crystal	symmetry	case	functional	remark	result
triclinic Ba3Ta2TiV2O13	P-1, no. 2	-	ML-r2SCAN+U	-	valence-band hole effective mass 8 m0
glassy 59.6Ta2O5·15.8Bi2O3·24.6BaO	-	-	ML-r2SCAN with HSE06's shift	a learned potential made the glass; this method failed a lab check	predicted Tauc gap energy ET 4.4 eV
rhombohedral CuAlO2 (11-20)/ZrRu (100) interface, fit 3	-	-	ML-r2SCAN+rVV10	this method failed a lab check	work of separation per unit area 2.6 J/m²
glassy 52TiO2·48HfO2	-	-	ML-r²SCAN	a learned potential made the glass	static relative permittivity 24
tetragonal CdAl2SiP4	I-42m, no. 121	-	ML-HSE06	-	ε_inf 8
Nb2Co2Pt2RhAu3	P3m1	-	ML-r²SCAN	-	predicted bandgap energy 0.0 eV
SrHfO3 (010)/GaP (110) interface	-	-	ML-r2SCAN+rVV10	this method failed a lab check	work of separation per unit area 0.9 J/m²
orthorhombic InSc3Se4(101) slab	Pnma, no. 62	-	ML-r2SCAN+rVV10	-	γ_surf 0.6 J/m²
cubic SrThV4	F-43m, no. 216	-	ML-r²SCAN	-	modulus of rigidity 18 GPa
ScB12 (111) contact to SrP (10-10)	-	-	ML-r2SCAN+rVV10 with HSE06 band edges	this method failed a lab check	n-type Schottky barrier height 0.5 eV
hexagonal CaCu2Zn3	P6/mmm, no. 191	Ca–Zn antisite pair, charge: 0	ML-r²SCAN	-	formation energy of a close antisite pair 2.3 eV
1L GeS in contact with NiSi2 (111)	-	-	ML-r2SCAN+rVV10 with HSE06 band edges	this method failed a lab check	n-type Schottky barrier height 1.1 eV
hexagonal ScPt2(0001) slab	P63/mmc, no. 194	-	ML-r²SCAN	-	γ_surf 1.5 J/m²
amorphous SiO2/HfO2 with an oxide layer of 75% Sc and 25% Ti	-	-	ML-r²SCAN	a learned potential made the glass; this method failed a lab check; the HfO2 is largely crystalline	Vth shift -0.08 V
monoclinic FeZr4S8	C2/m, no. 12	-	ML-r²SCAN	-	intraband plasma frequency 2.0 eV
monoclinic Ca2La2Zn3BPt7	P2/m, no. 10	Zn–La antisite pair, charge: 0	ML-r²SCAN	-	formation energy of a close antisite pair 2.1 eV
rhombohedral SrCr2CdSeO7	R-3, no. 148	-	ML-r²SCAN	-	predicted bandgap energy 2.3 eV
Fe dissolved in Ag at 750 K	-	-	ML-r²SCAN	-	free energy of grain boundary segregation -0.1 eV
hexagonal BaPdZn	P-6m2, no. 187	-	ML-r2SCAN+rVV10	-	ΔEf -0.5 eV atom⁻¹
amorphous Ge43Te51As6	-	-	an ML model of a learned potential	-	ρ 5.3 g cm⁻³
monoclinic AgNdP4O12	C2/c, no. 15	-	ML-r²SCAN	-	bulk modulus B0 56 GPa
Ca2Y3N3H4	I4/mmm	-	ML-r²SCAN	-	modulus of rigidity 70 GPa
triclinic Bi2MgUO8	P-1, no. 2	-	ML-r2SCAN+U	-	ΔEf -2.1 eV atom⁻¹
Si0.71875Ge0.28125/Si0.75Ge0.25 on Si0.5Ge0.5(001)	-	-	ML-HSE06 + SOC	this method failed a lab check	barrier height for holes going from the first layer to the second layer 0.0 eV
Fm-3m NaBr(110) on P63/mmc Ru(10-10)	-	-	ML-r2SCAN+rVV10	this method failed a lab check	work of separation per unit area 1.0 J/m²
orthorhombic Zr2Zn2Si3	Cmcm, no. 63	-	ML-r²SCAN	-	intraband plasma frequency 3.0 eV
amorphous Zr81N13Ga6 oxide	-	-	ML-r2SCAN+rVV10	a learned potential made the glass	ΔE_form -3.4 eV atom⁻¹
orthorhombic Mg2IrZn	Cmcm, no. 63	-	ML-r²SCAN	-	modulus of rigidity 42 GPa
orthorhombic Pd4GeAs	Pnma, no. 62	-	ML-r²SCAN	-	bulk modulus B0 150 GPa
Ga7AlP8	F-43m	C on P's site	ML-r2SCAN with HSE06 band edges	further charges may be stable	E(0/-) - E_VBM 0.0 eV
IrGa contact to AlGaAs2 (001)	-	-	ML-r²SCAN	-	γ_int 0.7 J/m²
tetragonal BaAu2Ga2(001) slab	I4/mmm, no. 139	-	an ML model of the study of adsorption in HSE06+D4 (starting from r2SCAN+rVV10's structures)	-	hydrogen adsorption energy E_ads at the HSE06-D4 level 0.0 eV